Surrogate-model predictions for materials that may not exist (not calculations):

La16Y2CuTe5S8 (Immm)
functional: ML-DFT (PBEsol)
predicted electronic band gap: 0.0 eV

Pnma SrCaSi(001)/I41/amd TiO2(101) junction
functional: ML-r²SCAN+rVV10 with HSE06 band edges
VBO (SrCaSi − TiO2): 3.3 eV

C7H8O9PbS (No. 2), neutral O vacancy defect, O-rich
functional: ML-r2SCAN meta-GGA
E_f: 2.5 eV

BeAu on 6H-SiC(0001)
functional: ML-r2SCAN meta-GGA
specific interface energy γi: 1.5 J m-2

Cs2SnO2 (No. 19)
functional: ML-PBE0
high-frequency dielectric constant ε∞: 3.4

GaAs1−xSbx (x = 0.625)/InxGa1−xP (x = 0.5) interface, (110) orientation, at the in-plane lattice constant of In0.325Ga0.675As
functional: ML-HSE06 + SOC
remark: this method failed a lab check
VBO (GaAs0.375Sb0.625 − In0.5Ga0.5P): 1.0 eV

Bi2Te3 monolayer supported on Pd(100)
functional: ML-r²SCAN+rVV10
unrelaxed interfacial cleavage energy: 2.4 J m-2

ordered InSb0.5P0.5 (No. 31)
functional: ML-HSE06 hybrid DFT
formation energy: -0.2 eV per atom

Cmce KO(110) on Pm-3m MgPd(110)
functional: ML-r²SCAN+rVV10
remark: this method failed a lab check
work of separation: 1.0 J m-2

amorphous Ge25Te56S19
functional: ML-r²SCAN+rVV10
remark: a learned potential made the glass
ρ: 4.8 g/cc

Ca6Sn2AsCl (P2/c)
functional: ML-r²SCAN+rVV10
conduction-band effective mass: 0.3 mₑ

Bi4Te5 (P4/mmm)
functional: ML-r²SCAN+rVV10
formation energy: -0.1 eV per atom